# Values estimated by a neural network for possibly hypothetical materials (not calculations)

compound, symmetry, system, theory, remark, result
monoclinic Sr2BiScO6, P2_1/c, "Sn(Bi) defect, defect formation energy minimized over growth conditions", ML-r²SCAN with HSE06 band edges, further charges may be stable, defect formation energy E^f for a mid-gap Fermi level 0.2 eV
triclinic Cs2ZrSe2S, P-1, -, ML-hybrid DFT (HSE06), -, predicted VBM–CBM gap 2.8 eV
non-crystalline Zr0.8Al0.08Ti0.07Sc0.05O1.935, -, -, ML-DFT (r2SCAN), a learned potential made the glass, low-frequency dielectric constant 23
hexagonal IrAu7, P6_3mc, -, ML-r²SCAN+rVV10, -, formation energy 0.1 eV/atom
Al0.5In0.5P–Ga0.5Al0.5As heterointerface grown on GaAs(001), -, -, ML-HSE06 + spin-orbit coupling, this method failed a lab check, Ev(first layer) - Ev(second layer) -0.5 eV
Sr-terminated SrHfO3(010)/W(110) interface, -, -, ML-r²SCAN+rVV10, this method failed a lab check, work of separation (WoS) 1.2 J/m^2
triclinic C14H10N2O4PuS4, P-1, -, ML-r²SCAN+rVV10, -, bulk modulus 15 GPa
"KCl(110)/In2Ge2O7(110) heterojunction, fit 2", -, -, ML-r²SCAN+rVV10 with HSE06 band edges, -, Ev(film) - Ev(substrate) 0.0 eV